Estimates for ideal, clean interfaces

{"compound": "bcc K (100)/tetragonal YSi₂ (001) junction", "method": "surrogate r2SCAN+rVV10", "work of separation [J/m²]": 1.1}